{"compound": "Li3SmI6", "space_group": "No. 12", "method": "ML-r2SCAN+rVV10", "remark": "4f levels left out", "estimated Eg [eV]": 3.30}
{"compound": "Ba5Na3Li33P15", "space_group": "No. 164", "method": "ML-r2SCAN+rVV10", "estimated Eg [eV]": 0.00}
{"compound": "Ti12AuIn3", "space_group": "No. 123", "method": "ML-r2SCAN", "estimated Eg [eV]": 0.00}
{"compound": "C10H15NiBrOP", "space_group": "No. 2", "method": "ML-r2SCAN+rVV10", "estimated Eg [eV]": 1.89}
{"compound": "Na4MgU3O12", "space_group": "No. 229", "method": "ML-r2SCAN", "estimated Eg [eV]": 2.26}
{"compound": "Sr2ZrIrO6", "space_group": "No. 14", "method": "ML-r2SCAN", "estimated Eg [eV]": 0.00}
{"compound": "HfPtGaAl", "space_group": "No. 216", "method": "ML-r2SCAN", "estimated Eg [eV]": 0.00}
{"compound": "Cs4Be2Cd2Se3S3", "space_group": "P-3", "method": "ML-r2SCAN+rVV10", "estimated Eg [eV]": 2.42}
{"compound": "Ag2TiTe3", "space_group": "No. 12", "method": "ML-r2SCAN", "estimated Eg [eV]": 0.28}
{"compound": "V3Ni2Pd2As4", "space_group": "No. 6", "method": "ML-r2SCAN", "estimated Eg [eV]": 0.00}
{"compound": "WCr4Ir", "space_group": "No. 216", "method": "ML-r2SCAN", "estimated Eg [eV]": 0.00}
{"compound": "Sc9Sn3C2", "space_group": "No. 164", "method": "ML-r2SCAN", "estimated Eg [eV]": 0.00}
{"compound": "Cs2Ce2Tl2Te5", "space_group": "No. 2", "method": "ML-r2SCAN+rVV10", "estimated Eg [eV]": 0.88}
{"compound": "Ti5C4As", "space_group": "No. 194", "method": "ML-r2SCAN", "estimated Eg [eV]": 0.00}
{"compound": "Sc2Ru3Sn", "space_group": "P-3m1", "method": "ML-r2SCAN", "estimated Eg [eV]": 0.00}
{"compound": "Hf5NiTe3", "space_group": "No. 193", "method": "ML-r2SCAN+rVV10", "estimated Eg [eV]": 0.00}
{"compound": "La2MgZn5", "space_group": "No. 63", "method": "ML-r2SCAN", "estimated Eg [eV]": 0.00}
{"compound": "Cd7Be8GeO16", "space_group": "No. 1", "method": "ML-r2SCAN", "estimated Eg [eV]": 0.94}
{"compound": "FrCsO", "space_group": "No. 15", "method": "ML-r2SCAN+rVV10", "estimated Eg [eV]": 1.22}
{"compound": "Cs2HgSnSe4", "space_group": "C2/c", "method": "ML-r2SCAN+rVV10", "estimated Eg [eV]": 1.47}
{"compound": "MoTc6Ge", "space_group": "No. 187", "method": "ML-r2SCAN", "estimated Eg [eV]": 0.00}
{"compound": "H4Si2C2OF2", "space_group": "No. 44", "method": "ML-r2SCAN+rVV10", "estimated Eg [eV]": 5.54}
{"compound": "Heusler compound Ru2CrSi", "method": "ML-PBEsol", "estimated Eg [eV]": 0.00}
{"compound": "TaCo3Zn2", "space_group": "No. 65", "method": "ML-r2SCAN", "estimated Eg [eV]": 0.00}
{"compound": "Ti9SnSi2C6", "space_group": "No. 160", "method": "ML-r2SCAN", "estimated Eg [eV]": 0.00}
{"compound": "SiBiMoRu2Au3", "space_group": "Imma", "method": "ML-r2SCAN", "estimated Eg [eV]": 0.00}
{"compound": "C22H26Cl4O4", "space_group": "No. 2", "method": "ML-r2SCAN+rVV10", "estimated Eg [eV]": 3.02}
{"compound": "Y2MoRh5B2", "space_group": "No. 127", "method": "ML-r2SCAN", "estimated Eg [eV]": 0.00}
{"compound": "Ba3MgFeCo10B5", "space_group": "No. 1", "method": "ML-r2SCAN", "estimated Eg [eV]": 0.00}
{"compound": "Nb3Cd3Ga3Sn4S14", "space_group": "No. 2", "method": "ML-r2SCAN+rVV10", "estimated Eg [eV]": 0.36}
{"compound": "Rb3(TeO3)I", "space_group": "No. 143", "method": "ML-r2SCAN", "estimated Eg [eV]": 4.18}
{"compound": "BaRhSn2", "space_group": "Ima2", "method": "ML-r2SCAN", "estimated Eg [eV]": 0.00}